Estimates, from a fitted model

# ML-estimated band gap [eV]; ML-estimated thermal conductivity k [W/m·K]; ML-estimated melting point T_m [kelvin]
Gd1.28Sc0.72Se3: 1.12 1.05 1800
RbMgP: 1.83 3.57 1300
TaBr0.6Cl2.4: 1.13 1.76 820
Y2Lu7Cu6BrO19: 1.90 2.73 2000
KSi1.98Sn0.02P3: 1.70 6.0 1300
NaLiMgS2 (space group P-3m1): 4.26 2.87 1300
Cu0.5Pb0.5BiSO: 0.96 0.94 1100
In5IO7 (space group P21/c): 2.69 3.95 1900
K5Hg2I4Br5: 3.14 0.436 650
Mn0.08Zn0.92SiN2: 4.06 15.5 1900
RbIn2Ag3S5: 2.05 0.52 1100
Bi0.5Sb1.5Se2.73S0.27: 0.99 0.59 870
CsHo7Se11: 1.66 1.27 1900
Cd0.1Ga0.9Sb0.8Te0.2: 0.84 4.45 970
AgCl0.9F0.1: 3.08 0.52 680
AgGa(GeO3)2: 3.45 2.96 1300
Al1.65Cu0.1Se2.9: 2.53 1.98 1400
Zn2PBr: 2.73 3.07 1100
Ge4P4Rh: 1.41 8.1 1200
NaEuAsO4: 2.83 3.57 1400
Si0.8Ge0.2O2: 7.33 4.09 1400
AgAsCl6: 2.55 0.71 380
Li0.85Na0.15SbO3 (space group R3c): 4.05 5.6 1500
Ba6YHg3O16: 2.55 0.93 1400
Pb2.97Sr0.03MgNb2O9: 3.49 1.37 1500
ZrBi25O39: 3.07 1.08 1200
AlAs0.25N0.75 (space group P6_3mc): 2.81 14.4 2100
Li3Al3SiSe8: 3.53 1.60 1100
RuSi0.2Ge0.8: 0.18 4.71 1800
Sr3Al2Si2.93Ge0.07O12: 7.07 4.33 2000
LiHf2Mg3O6 (space group C2/c): 3.76 12.8 2200
C0.1Sn0.9H4: 6.29 3.02 170